formula & functional & remark & Φ$_{Bn}$ [eV] \\
\hline
Nb$_3$In/AlGaN$_2$(0001) & ML-r2SCAN with HSE06 band edges & this method failed a lab check & 1.22 \\
YNi$_3$/Si(110) & ML-r2SCAN with HSE06 band edges & this method failed a lab check & 0.42 \\
IrGe/H-terminated diamond(110) & ML-r2SCAN with HSE06 band edges & this method failed a lab check & 4.91 \\
AuPb2 on SiGe(110) & ML-r2SCAN with HSE06 band edges & this method failed a lab check & 0.84 \\
AuGa$_2$/SiGe(100) & ML-r2SCAN with HSE06 band edges & this method failed a lab check & 0.83 \\
Nb$_3$Ge/Ge(100) & ML-r2SCAN with HSE06 band edges & this method failed a lab check & 0.53 \\
VSn$_2$/6H-SiC(000$\bar{1}$) & ML-r2SCAN with HSE06 band edges & this method failed a lab check & 1.58 \\
RuB$_2$/Si(110), with Pt segregation & ML-r2SCAN with HSE06 band edges & this method failed a lab check & 0.69 \\
MoPt$_2$Si$_3$/β-Ga$_2$O$_3$($\bar{2}$01) & ML-r2SCAN with HSE06 band edges & this method failed a lab check & -0.05 \\
Ru2B3 on AlN(10-10) & ML-r2SCAN with HSE06 band edges & this method failed a lab check & 2.50 \\
CrSi/Si(110), with Mg segregation & ML-r2SCAN with HSE06 band edges & this method failed a lab check & 0.39 \\
TaRu/β-Ga$_2$O$_3$(001) & ML-r2SCAN with HSE06 band edges & this method failed a lab check & 0.12 \\
Ni$_2$B/4H-SiC(000$\bar{1}$) & ML-r2SCAN with HSE06 band edges & this method failed a lab check & 1.23 \\
RhSi/β-Ga$_2$O$_3$(001) & ML-r2SCAN with HSE06 band edges & this method failed a lab check & 0.51 \\
NbIr$_3$/β-Ga$_2$O$_3$(010) & ML-r2SCAN with HSE06 band edges & this method failed a lab check & 0.62 \\
MgPd/Si(100) & ML-r2SCAN with HSE06 band edges & this method failed a lab check & 0.51 \\
ErSb/AlN(000$\bar{1}$) & ML-r2SCAN with HSE06 band edges & this method failed a lab check; 4f levels left out & 2.34 \\
ZrNi$_2$Si$_2$/InGaP$_2$(001) & ML-r2SCAN with HSE06 band edges & this method failed a lab check & 0.85 \\
YCu$_2$/InGaP$_2$(001) & ML-r2SCAN with HSE06 band edges & this method failed a lab check & 0.51 \\
NiSb$_2$/3C-SiC(100) & ML-r2SCAN with HSE06 band edges & this method failed a lab check & 0.63 \\
Zr3Si2 on Ge(001) & ML-r2SCAN with HSE06 band edges & this method failed a lab check & 0.47 \\
Ca5Sb3 on AlGaN2(0001) & ML-r2SCAN with HSE06 band edges & this method failed a lab check & 0.92 \\
Zr$_2$Pd/InGaP$_2$(110) & ML-r2SCAN with HSE06 band edges & this method failed a lab check & 0.78 \\
Ta2AlC on diamond(110) & ML-r2SCAN with HSE06 band edges & this method failed a lab check & 4.43 \\